Estimated by a model fitted to DFT

surrogate r2SCAN+rVV10 run on cubic Cu(110)/cubic SrCl2(110) (remark: this method failed a lab check: work of separation) finished: work of separation = 0.7 J/m²